According to ML-DFT-r2SCAN, the Ge impurity in Cu at T = 550 K has a grain-boundary segregation free energy ΔG_seg of -0.39 eV. According to ML-DFT-r2SCAN, O in Cu at 500 K has a grain-boundary segregation free energy ΔG_seg of -0.87 eV. At the ML-DFT-r2SCAN level, Be in Cu at 550 K shows a grain-boundary segregation free energy ΔG_seg of -0.40 eV. According to ML-DFT-r2SCAN, the F impurity in Pt at T = 850 K has a grain-boundary segregation free energy ΔG_seg of -0.58 eV. At the ML-DFT-r2SCAN level, B in Ir at 600 K shows a grain-boundary segregation free energy ΔG_seg of -1.67 eV. According to ML-DFT-r2SCAN, the In impurity in Ti at T = 400 K has a grain-boundary segregation free energy ΔG_seg of -0.24 eV. At the ML-DFT-r2SCAN level, the Se impurity in Ag at T = 600 K shows a grain-boundary segregation free energy ΔG_seg of -0.32 eV. According to ML-DFT-r2SCAN, Nb in Pd at 900 K has a grain-boundary segregation free energy ΔG_seg of -0.07 eV. According to ML-DFT-r2SCAN, Mg in Ir at 550 K has a grain-boundary segregation free energy ΔG_seg of -0.42 eV. According to ML-DFT-r2SCAN, the C impurity in Al at T = 900 K has a grain-boundary segregation free energy ΔG_seg of -0.45 eV. At the ML-DFT-r2SCAN level, the P impurity in Ti at T = 500 K shows a grain-boundary segregation free energy ΔG_seg of -0.68 eV. According to ML-DFT-r2SCAN, the Zr impurity in Ir at T = 600 K has a grain-boundary segregation free energy ΔG_seg of -0.77 eV. At the ML-DFT-r2SCAN level, the I impurity in Mo at T = 750 K shows a grain-boundary segregation free energy ΔG_seg of -1.71 eV. According to ML-DFT-r2SCAN, the Cr impurity in Au at T = 850 K has a grain-boundary segregation free energy ΔG_seg of -0.10 eV. According to ML-DFT-r2SCAN, the Mg impurity in Ag at T = 500 K has a grain-boundary segregation free energy ΔG_seg of -0.14 eV. At the ML-DFT-r2SCAN level, K in Pd at 450 K shows a grain-boundary segregation free energy ΔG_seg of -1.01 eV. According to ML-DFT-r2SCAN, the F impurity in Co at T = 750 K has a grain-boundary segregation free energy ΔG_seg of -1.26 eV. According to ML-DFT-r2SCAN, O in Pt at 850 K has a grain-boundary segregation free energy ΔG_seg of -0.46 eV. At the ML-DFT-r2SCAN level, V in Pt at 400 K shows a grain-boundary segregation free energy ΔG_seg of -0.02 eV. According to ML-DFT-r2SCAN, the Sn impurity in Ti at T = 700 K has a grain-boundary segregation free energy ΔG_seg of -0.23 eV. According to ML-DFT-r2SCAN, K in Ru at 500 K has a grain-boundary segregation free energy ΔG_seg of -1.75 eV. At the ML-DFT-r2SCAN level, Hg in Ru at 550 K shows a grain-boundary segregation free energy ΔG_seg of -0.90 eV. At the ML-DFT-r2SCAN level, the Sb impurity in Cu at T = 650 K shows a grain-boundary segregation free energy ΔG_seg of -0.72 eV. According to ML-DFT-r2SCAN, Hg in Cu at 750 K has a grain-boundary segregation free energy ΔG_seg of -0.52 eV. At the ML-DFT-r2SCAN level, Mg in Ti at 400 K shows a grain-boundary segregation free energy ΔG_seg of -0.17 eV. According to ML-DFT-r2SCAN, the Se impurity in Au at T = 700 K has a grain-boundary segregation free energy ΔG_seg of -0.46 eV. According to ML-DFT-r2SCAN, the B impurity in Au at T = 600 K has a grain-boundary segregation free energy ΔG_seg of -0.24 eV. According to ML-DFT-r2SCAN, the Sc impurity in Al at T = 450 K has a grain-boundary segregation free energy ΔG_seg of -0.39 eV. According to ML-DFT-r2SCAN, the I impurity in Cu at T = 600 K has a grain-boundary segregation free energy ΔG_seg of -1.28 eV. At the ML-DFT-r2SCAN level, the Sc impurity in W at T = 400 K shows a grain-boundary segregation free energy ΔG_seg of -0.82 eV. At the ML-DFT-r2SCAN level, the Sn impurity in Rh at T = 500 K shows a grain-boundary segregation free energy ΔG_seg of -0.55 eV. At the ML-DFT-r2SCAN level, the Ca impurity in Cu at T = 500 K shows a grain-boundary segregation free energy ΔG_seg of -1.39 eV.